Within an ML model of the study of a defect (r2SCAN+rVV10, against HSE06's band edges), a hydrogen interstitial defect (H_i) in tetragonal ordered Mg0.2Hg0.8S (I-4m2, no. 119) (remark: further charges may be stable) is found to have a ΔE_f of the defect at midgap under optimal growth conditions for its formation of 0.50 eV.